Properties predicted by machine learning (not calculations).

orthorhombic BaMnTaN₃ (Fddd), sulfur incorporated on the nitrogen sublattice (S_N) | an ML model of the study of a defect (r²SCAN+rVV10, against HSE06's band edges) (remark: further charges may be stable) | ΔEf of the defect at midgap under optimal growth conditions for its formation 2.09 eV
Li3BS3 (Pnma), La on Li's site, in the growth that favours it most | ML-r²SCAN with HSE06 band edges (remark: further charges may be stable) | ΔHf (EF = E_VBM + Eg/2) 2.89 eV
orthorhombic SiS₂ (Ibam), titanium incorporated on the silicon sublattice (Ti_Si), in the growth that favours it most | ML-r²SCAN+rVV10 with HSE06 band edges (remark: further charges may be stable) | ΔHf (EF = E_VBM + Eg/2) 0.89 eV
Bi2Se3 (Pnma), Mn on Bi's site | an ML model of the study of a defect (r²SCAN+rVV10, against HSE06's band edges) (remark: further charges may be stable) | ΔEf of the defect at midgap under optimal growth conditions for its formation 0.67 eV